Surrogate-model predictions

estimated r2SCAN+rVV10 run on Ti5Si3(10−10)/Zr(0001) interface (remark: this method has passed no lab check, and failed one on pairs that react) finished: W_sep = 3.82 J/m2
estimated r2SCAN+rVV10 run on SrNbO3(010) (Pnma)/Pt2Si(100) (I4/mmm) interface finished: W_sep = 2.4 J/m2
estimated r2SCAN+rVV10 run on CoSi2(111) (Fm-3m)/HgPo(100) (Fm-3m) interface finished: W_sep = 1.3 J/m2
estimated r2SCAN+rVV10 run on I4/mmm ZrAl3(101) on Im-3m Mo(110) finished: W_sep = 4.03 J/m2
estimated r2SCAN+rVV10 run on W(110) on GaN(11−20) (wurtzite structure) (remark: this method failed its lab check) finished: W_sep = 3.13 J/m2
estimated r2SCAN+rVV10 run on Im-3m W(100) on Im-3m K(111) finished: W_sep = 0.98 J/m2
estimated r2SCAN+rVV10 run on LaGa2(0001) (P6/mmm)/AlN(11-20) (P6_3mc) interface (remark: this method failed a lab check: work of separation) finished: W_sep = 1.99 J/m2
estimated r2SCAN+rVV10 run on ErMg(100) (Pm-3m)/ZnAl2Se4(001) (I-4) interface (remark: this method failed a lab check: work of separation) finished: W_sep = 2.49 J/m2
estimated r2SCAN+rVV10 run on ZnSnAs2(100) (I-42d)/Sr3Sn2O7(100) (Cmcm) interface finished: W_sep = 0.92 J/m2
estimated r2SCAN+rVV10 run on Pm-3n Nb3Au(100) on Pm-3n Nb3Sn(100) finished: W_sep = 4.79 J/m2
estimated r2SCAN+rVV10 run on TaN(11-20) (P-62m)/MgSe(100) (Fm-3m) interface (remark: this method failed a lab check: work of separation) finished: W_sep = 0.47 J/m2
estimated r2SCAN+rVV10 run on K2PdCl6(111) (Fm-3m)/CuInO2(01-12) (R-3m) interface finished: W_sep = 0.8 J/m2
estimated r2SCAN+rVV10 run on Ru2Si(010) (Pnma)/Mo2C(010) (Pbcn) interface finished: W_sep = 4.54 J/m2
estimated r2SCAN+rVV10 run on CaCN2(01-12) (R-3m)/FeS2(100) (Pa-3) interface finished: W_sep = 0.54 J/m2
estimated r2SCAN+rVV10 run on Ca3SnO(100) (Pm-3m)/PtS(101) (P4_2/mmc) interface finished: W_sep = 1.65 J/m2
estimated r2SCAN+rVV10 run on P42/nmc ZrO2(001) on P63mc InN(10-10) finished: W_sep = 1.28 J/m2
estimated r2SCAN+rVV10 run on SrTl(110) (Pm-3m)/MoSi2(110) (I4/mmm) interface finished: W_sep = 1.9 J/m2
estimated r2SCAN+rVV10 run on NiB(010) (Cmcm)/YPd3(111) (Pm-3m) interface finished: W_sep = 2.87 J/m2
estimated r2SCAN+rVV10 run on NiGe(001) (Pnma)/CdP2(010) (Pna2_1) interface (remark: this method failed a lab check: work of separation) finished: W_sep = 1.62 J/m2
estimated r2SCAN+rVV10 run on RuO2(100) (P4_2/mnm)/MoTe2(001) (P2_1/m) interface finished: W_sep = 0.39 J/m2
estimated r2SCAN+rVV10 run on BaZnOS(001) (Cmcm)/Li3P(10-10) (P6_3/mmc) interface finished: W_sep = 0.37 J/m2
estimated r2SCAN+rVV10 run on Li3N(10-10) (P6/mmm)/SrMoO4(112) (I4_1/a) interface finished: W_sep = 0.72 J/m2
estimated r2SCAN+rVV10 run on RuAl(110) (Pm-3m)/IrAs3(100) (Im-3) interface (remark: this method failed a lab check: work of separation) finished: W_sep = 2.43 J/m2
estimated r2SCAN+rVV10 run on I41md NbAs(103) on Fm-3m Ar(100) (remark: this method failed a lab check: work of separation) finished: W_sep = 0.18 J/m2
estimated r2SCAN+rVV10 run on Y2BiO2(001) (I4/mmm)/CaGe2O5(010) (P-1) interface (remark: this method failed a lab check: work of separation) finished: W_sep = 1.33 J/m2
estimated r2SCAN+rVV10 run on R-3c LaAlO3(11-20) on Fm-3m BaF2(111) finished: W_sep = 0.98 J/m2
estimated r2SCAN+rVV10 run on P-3m1 BaMg2Sb2(0001) on P63/mmc InSe(0001) finished: W_sep = 0.33 J/m2
estimated r2SCAN+rVV10 run on Ca2Nb2O7(110) (Fd-3m)/Pr2O2Se(0001) (P-3m1) interface finished: W_sep = 0.91 J/m2
estimated r2SCAN+rVV10 run on P63/mmc Ho(0001) on Fm-3m La(100) finished: W_sep = 1.97 J/m2
estimated r2SCAN+rVV10 run on Tm(10-10) (P6_3/mmc)/MoSe2(0001) (P6_3/mmc) interface (remark: this method failed a lab check: work of separation) finished: W_sep = 1.58 J/m2
estimated r2SCAN+rVV10 run on Au(100) (Fm-3m)/InPO4(011) (Cmcm) interface (remark: this method failed a lab check: work of separation) finished: W_sep = 0.84 J/m2
estimated r2SCAN+rVV10 run on Er2O2Se(01-11) (P-3m1)/MnS(100) (Fm-3m) interface finished: W_sep = 1.01 J/m2